Values estimated by a neural network for possibly hypothetical materials.

C11H13ClN2Al2S2 (P21/c) by ML-r2SCAN+rVV10 → distance to the next conduction band 0.01 eV
AuSb(PO4)2 (C2/m) by ML-r2SCAN → distance to the next conduction band 2.34 eV
potassium platinum protactinium sulfide KPtPaS3 (Cmcm) by ML-r2SCAN → distance to the next conduction band 0.00 eV
K2CeAs2O6 (C2/m) by ML-r2SCAN+rVV10 → distance to the next conduction band 0.13 eV
indium gallium sulfide InGa8S9 (P1) by ML-r2SCAN+rVV10 → distance to the next conduction band 0.21 eV
cadmium tetrabromoaluminate (C2/m) by ML-r2SCAN+rVV10 → distance to the next conduction band 1.04 eV
BaZnAs2O5 (P-1) by ML-r2SCAN → distance to the next conduction band 0.14 eV
cesium potassium vanadium telluride Cs2KVTe4 (I-42m) by ML-r2SCAN+rVV10 → distance to the next conduction band 0.11 eV
Hf2Sn5P2F14 (R-3m) by ML-r2SCAN → distance to the next conduction band 0.22 eV
lanthanum bismuth selenide LaBi5Se9 (R3) by ML-r2SCAN+rVV10 → distance to the next conduction band 0.16 eV
yttrium magnesium nickel oxide Y2MgNiO6 (R-3) by ML-r2SCAN+U → distance to the next conduction band 0.38 eV
NaZnCd3Sb3O12 (C2/m) by ML-r2SCAN → distance to the next conduction band 3.24 eV
NCs4CsSe2O7 (P21/c) by ML-r2SCAN+rVV10 → distance to the next conduction band 0.49 eV
C4H6N2O4Te (P-1) by ML-r2SCAN+rVV10 → distance to the next conduction band 0.11 eV
rubidium potassium oxide Rb3KO2 (P-4m2) by ML-r2SCAN+rVV10 → distance to the next conduction band 1.53 eV
GeV2O6(SeO3) (Pbcm) by ML-r2SCAN → distance to the next conduction band 0.00 eV